# Estimates from a network trained on simulations for real and hypothetical materials

ML-DFT-PBEsol run on Sn₂CaP₂ in Fm-3m finished: modulus of rigidity (G) = 35.1 GPa
an ML model of a calculation of effective masses (r2SCAN on HSE06+D3's structure, without spin-orbit coupling) run on SnBaLi₂S₄ in I-42m finished: average hole effective mass = 1.09 mₑ